Please note that all values here are machine-learned estimates of the indicated method's results, not actual calculations or measurements. Some random noise has been added.

For one Mn atom in an interstitial position located at the Si(001)/amorphous Y0.8Sr0.2O1.4 boundary (remark: an idealized interface; a learned potential made the glass), the energy of segregation (dopant at the optimal interface site minus dopant in the semiconductor) expected from ML-predicted r2SCAN is 0.57 eV.
The table lists the ML-predicted r2SCAN best-site segregation energy for Sn occupying one Si site at an interface site in the Pt3Ga/Si(001) stack (remark: an idealized interface) as about -0.03 eV.
Note on Zn substituting for Si sitting between the amorphous Sc0.9Al0.1O1.5 film and the Si(001) surface (remark: an idealized interface; a learned potential made the glass): interface segregation energy (referenced to the dopant inside the semiconductor, negative if the best interface site attracts it) with ML-predicted r2SCAN is 0.0 eV.
We report the ML-predicted r2SCAN interface segregation energy for interstitial Ru where NiSi meets Ge(001) (remark: an idealized interface) as -3.09 eV.
